Estimates for ideal, clean interfaces

Q: What does ML-predicted r2SCAN+rVV10 give for Fd-3m YRh2(100) on I4/mcm Ta2B(001)?
A: The work of separation is 4.45 J/m².

Task: estimate the ML-predicted r2SCAN+rVV10 result for a CoGa(110)/Nb3Se4(10-10) stack.
Answer: work of separation 1.54 J/m²

Task: estimate the ML-predicted r2SCAN+rVV10 result for a CuAu(110)/Cu6Sn5(110) stack.
Answer: work of separation 2.16 J/m²

Task: estimate the ML-predicted r2SCAN+rVV10 result for an indium(110)/lithium peroxide (10-12) stack (remark: this method failed a lab check: work of separation).
Answer: work of separation 1.03 J/m²

Q: What does ML-predicted r2SCAN+rVV10 give for a TbMg(100)/NbRuSb(100) stack (remark: this method failed a lab check: work of separation)?
A: The work of separation is 2.8 J/m².

Task: estimate the ML-predicted r2SCAN+rVV10 result for calcium(001)/Al-terminated vanadium aluminum carbide (0001) (211 MAX type) (remark: this method has passed no lab check, and failed one on pairs that react).
Answer: work of separation 1.64 J/m²

Q: What does ML-predicted r2SCAN+rVV10 give for a LaRh2(111)/magnesium hydride (101) stack (remark: this method failed a lab check: work of separation)?
A: The work of separation is 1.79 J/m².

Task: estimate the ML-predicted r2SCAN+rVV10 result for a Pd3S(001)/cobalt disilicide (111) stack.
Answer: work of separation 2.9 J/m²

Q: What does ML-predicted r2SCAN+rVV10 give for a Nb5Te4(110)/Nb5Ge3(211) stack?
A: The work of separation is 1.61 J/m².

Task: estimate the ML-predicted r2SCAN+rVV10 result for a trinickel silicide (110)/platinum ditelluride (0001) stack.
Answer: work of separation 2.2 J/m²

Q: What does ML-predicted r2SCAN+rVV10 give for a niobium arsenide (001)/nickel germanide (001) stack?
A: The work of separation is 3.63 J/m².

Q: What does ML-predicted r2SCAN+rVV10 give for a CoPt(001)/Cr3C(010) stack?
A: The work of separation is 6.03 J/m².

Q: What does ML-predicted r2SCAN+rVV10 give for an AgScSe2(10-10)/gallium arsenide (111)B stack?
A: The work of separation is 0.64 J/m².

Task: estimate the ML-predicted r2SCAN+rVV10 result for a hafnium nitride (100)/ruthenium monosilicide (100) stack (remark: this method failed a lab check: work of separation).
Answer: work of separation 3.66 J/m²

Q: What does ML-predicted r2SCAN+rVV10 give for zirconium(0001)/O-terminated PtCoO2(01−11) (delafossite type) (remark: this method has passed no lab check, and failed one on pairs that react)?
A: The work of separation is 4.93 J/m².

Task: estimate the ML-predicted r2SCAN+rVV10 result for osmium(0001)/thorium dioxide (110) (fluorite type) (remark: this method failed a lab check: a work of adhesion's change between two substrates).
Answer: work of separation 1.11 J/m²

Q: What does ML-predicted r2SCAN+rVV10 give for P63/mmc Os(10-10) on R3m MoS2(0001) (remark: this method failed a lab check: work of separation)?
A: The work of separation is 1.54 J/m².

Task: estimate the ML-predicted r2SCAN+rVV10 result for P21/c MoO2(10-1) on P63/mmc Mo2GaC(0001).
Answer: work of separation 3.36 J/m²

Task: estimate the ML-predicted r2SCAN+rVV10 result for P-3m1 Co2AlSi2(0001) on P-62m Pd2Si(0001).
Answer: work of separation 3.03 J/m²

Q: What does ML-predicted r2SCAN+rVV10 give for an AlInP2(112) [zincblende (110)]/silver indium sulfide (110) stack?
A: The work of separation is 1.57 J/m².

Task: estimate the ML-predicted r2SCAN+rVV10 result for a LaCuO3(01-12)/calcium tungstate (001) stack (remark: this method failed a lab check: work of separation).
Answer: work of separation 1.06 J/m²

Q: What does ML-predicted r2SCAN+rVV10 give for a scandium tantalate (110)/sodium pentasulfide (001) stack?
A: The work of separation is 0.61 J/m².

Task: estimate the ML-predicted r2SCAN+rVV10 result for a copper(111)/calcium(111) stack.
Answer: work of separation 2.26 J/m²

Task: estimate the ML-predicted r2SCAN+rVV10 result for a ThRh3(100)/strontium sulfide (100) stack (remark: this method failed a lab check: work of separation).
Answer: work of separation 1.7 J/m²